Provenance: each value below was estimated by a machine-learned model emulating the named method, and none was calculated or measured. Some random noise has been added.

Modelling an interstitial Au atom at the boundary between Si(111) and a film of Al (remark: an idealized interface) with surrogate r2SCAN, one finds that the interfacial segregation energy is about -3.2 eV.
In the case of the vacancy-dopant cluster Se2S2V in germanium (remark: all defects neutral), the total vacancy-dopant binding energy from surrogate HSE06 is about 8.59 eV.
Surrogate HSE06 predicts the pair binding strength (energy by which the neutral pair lies below its separate neutral constituents) for the nearest-neighbour configuration of the S monovacancy and substitutional N on the S site in monolayer MoS2 to be 1.55 eV.
The bulk-to-interface segregation energy for a single vanadium interstitial where YTe (relaxed from COD 9008769) meets SiGe(110) (remark: an idealized interface), according to surrogate r2SCAN, is -1.1 eV.
The value we adopt for the surrogate r2SCAN segregation energy (minimum dopant energy over interface sites minus its energy within the semiconductor) of interstitial W at the Ge(001) face beneath a layer of Hf2Si (CuAl2 type) (remark: an idealized interface) is about -3.1 eV.
Surrogate HSE06 predicts the neutral complex binding energy for the 1NN complex of the Cl_Se substitutional defect with Ba on the W sublattice in monolayer WSe2 to be 2.2 eV.
The relaxed work of separation (cost per unit area of detaching the film, with the impurity on the more favourable face) that surrogate r2SCAN+rVV10 assigns to Co(0001) on CaF2(111) (fluorite structure) with 1/4 ML of Mn between them (remark: this method failed a lab check: a work of adhesion's change between two substrates) is 0.7 J/m².
Result for the first-neighbour pair formed by Hf at an interstitial site and Re substituting for Si in Si, surrogate HSE06 level, pairing energy (isolated neutral defects minus neutral pair, positive if bound): about 2.0 eV.
The entry for the Rh(111)/LiF(110) (rock salt structure) boundary decorated with Cl at 0.23 monolayer coverage (remark: not checked against measurements) records the surrogate r2SCAN relaxed work of separation as about 0.1 J/m2.
For the pair binding strength (energy by which the neutral pair lies below its separate neutral constituents) for the first-neighbour pair formed by substitutional Hf on the Y site and interstitial Ti in bixbyite Y2O3, the surrogate HSE06 value is 0.4 eV.
Our surrogate HSE06 estimate of the binding energy (drop in energy from two distant neutral defects to one neutral pair) for O substituting for Te immediately neighbouring Ba substituting for Cd in CdTe (F-43m) is 1.2 eV.
The complex binding energy (sum of the two neutral formation energies minus that of the neutral pair) for the nearest-neighbour pair of As substituting for O and the Sb_O substitutional defect in bixbyite In2O3, according to surrogate HSE06, is 0.1 eV.
Property: segregation energy (final minus initial energy as the dopant leaves the semiconductor interior for the best interface site); system: S at a site normally held by Si at the buried interface of Pd3B (relaxed from COD 1511295)-covered Si(001) (remark: an idealized interface); surrogate r2SCAN value: -2.2 eV.
With the surrogate r2SCAN functional, the relaxed work of separation (cost per unit area of detaching the film, with the impurity on the more favourable face) for Mo(110) on CrB-type NbB(010) with 9.6e14 atoms/cm² of C trapped beneath the film (remark: not checked against measurements) works out to 4.57 J/m2.
What does surrogate r2SCAN+rVV10 give for the relaxed separation work (lower of the values for leaving the impurity on the film or on the substrate) of the Cu(001)/ZrO2-ended cubic perovskite-type BaZrO3(001) junction incorporating 8.0 atoms of Ti per square nanometre (remark: this method failed a lab check: a work of adhesion's change between two substrates)? 2.5 J/m2.
Q: What is the surrogate r2SCAN interface segregation energy (lowest-energy interface site minus semiconductor bulk site) for HfRh on Ge(001) with Sn on a host lattice site at the interface (remark: an idealized interface)? A: -0.53 eV.
The surrogate HSE06 value of the interstitial-to-cluster binding energy for a single Pt interstitial attached to a monovacancy with four Zn substituted in its first shell in Si (remark: all defects neutral) is 2.4 eV.
